These calculated values have been blurred a little, so none is exact

approximate HSE06 run on 4H-SiC, extra, interstitial hydrogen atom beside nitrogen substituting for carbon finished: binding energy (positive if they attract) (Fermi level at mid-gap) = 0.55 eV
approximate HSE06 run on baddeleyite-type HfO2, Y at a site normally held by Hf with the Si_Hf substitutional defect as its nearest neighbour (remark: some electrons of Si_Hf–Y_Hf(-2) may be the host's own) finished: binding energy (positive if they attract) (Si_Hf(-1) + Y_Hf(-1) → Si_Hf–Y_Hf(-2)) = -0.35 eV
approximate HSE06 run on α-quartz SiO2, Sn on the Si site next to a missing O atom finished: binding energy (positive if they attract) (Sn_Si(0) + v_O(0) → Sn_Si–v_O(0)) = 2.49 eV
approximate HSE06 run on cubic BAs in F-43m, 1NN complex of a vacant B site with C at a site normally held by As finished: binding energy (positive if they attract) (between neutral defects) = 0.62 eV
approximate HSE06 run on α-Al2O3, substitutional Mg on the Al site paired with the C-on-Al substitution at nearest-neighbour distance finished: ε(+1/0) − E_V = 1.34 eV
approximate HSE06 run on c-In2O3, V_In-H_i pair (remark: the host may rearrange around v_In–H_i(+2); the host may rearrange around v_In(+1)) finished: complex binding energy for total charge +2 = 1.18 eV
approximate HSE06 run on zinc-blende AlAs in F-43m, substitutional C on the As site next to a single Te atom replacing As finished: complex binding energy with E_F at the valence band's top = 0.29 eV
approximate HSE06 run on wurtzite AlN, one Zn atom in place of a host Al atom paired with the H interstitial at nearest-neighbour distance finished: binding energy for Zn_Al(-1) + H_i(+1) → Zn_Al–H_i(0) = 1.45 eV
approximate HSE06 run on GaAs, interstitial Fe atom, q = +1, zinc-blende, unpaired electrons: 3 (remark: The search reached its limit of time before it had tried every likely hop, so a lower path is likelier than usual) finished: rate-limiting migration barrier (in all three dimensions) = 0.76 eV
approximate r2SCAN run on β-Si3N4, H atom at an interstitial site, q = +1 finished: diffusion barrier (along [0 0 1]) = 1.36 eV
approximate HSE06 run on rutile SnO2, substitutional Ga on the Sn site and In occupying one Sn site side by side (remark: the host may rearrange around Ga_Sn–In_Sn(0)) finished: E_B (neutral) = 1.08 eV
approximate HSE06 run on SiGe, ordered as zinc blende (the real alloy is random), P on Si's site next to interstitial H (remark: P_Si–H_i(+2) can rearrange into a lower defect; P_Si(+1) can rearrange into a lower defect) finished: pair binding energy for a Fermi level at the valence band's top = -0.3 eV
approximate HSE06 run on ZrSiO4 in I41/amd, N_O-P_Si complex finished: association energy for N_O(-1) + P_Si(-1) → N_O–P_Si(-2) = -0.07 eV
approximate r2SCAN run on diamond, Co interstitial with charge 0, unpaired electrons: 1 finished: activation energy for migration (in all three dimensions) = 0.18 eV
approximate HSE06 run on Hf0.5Zr0.5O2 in hafnia's polar orthorhombic form, with Hf and Zr in alternate (001) planes, C at a site normally held by O in the first coordination shell of Mg on the Hf sublattice (remark: the host may rearrange around C_O–Mg_Hf(+4); C_O–Mg_Hf(+4) may not be converged) finished: transition level below conduction band (+4/+2) = 2.78 eV
approximate HSE06 run on tetragonal SrTiO3, F on O's site next to a vacancy of O (remark: sensitive to the host's soft mode; the perfect host can distort, which the reference lacks) finished: binding energy (positive if they attract) (F_O(+1) + v_O(+2) → F_O–v_O(+3)) = -0.37 eV
approximate r2SCAN run on Ag, Pd_Ag bound to a nearest-neighbour Ag vacancy, fcc finished: energy barrier for diffusion (excluding formation) (in all three dimensions) = 0.37 eV
approximate HSE06 run on silicon, Se on Si's site next to a vacancy of Si finished: pair binding energy for a Fermi level at mid-gap = 2.44 eV
approximate HSE06 run on zinc-blende CdTe, Cl_Te-Ga_Cd complex finished: fixed-charge binding energy (q = +2) = -0.8 eV
approximate r2SCAN run on cubic BN, interstitial Cl atoms carrying total charge +1 finished: hopping barrier for long-range diffusion (in all three dimensions) = 2.43 eV
approximate HSE06 run on zircon-type HfSiO4, single Hf vacancy paired with the Si-on-Hf substitution at nearest-neighbour distance (remark: the host may rearrange around Si_Hf–v_Hf(+2); the host may rearrange around Si_Hf–v_Hf(+1)) finished: transition level for +2/+1 relative to the VBM = 0.97 eV
approximate HSE06 run on 2H-WSe2 in P63/mmc, P on the Se sublattice as a nearest neighbour of Ta substituting for W finished: energy of the 0/-1 transition below the conduction band bottom = 1.51 eV
approximate HSE06 run on zinc-blende InP in F-43m, substitutional S on the P site immediately neighbouring the In monovacancy (remark: S_P–v_In(+4) can rearrange into a lower defect; the host may rearrange around S_P–v_In(+4); S_P–v_In(+1) can rearrange into a lower defect; S_P–v_In can rearrange into a lower defect; at or just beyond a band edge in HSE06) finished: +4/+1 charge-state transition energy above the VBM = -0.5 eV
approximate HSE06 run on diamond-cubic Ge, nearest-neighbour configuration of the B_Ge substitutional defect and the In_Ge substitutional defect finished: neutral complex dissociation energy = -0.38 eV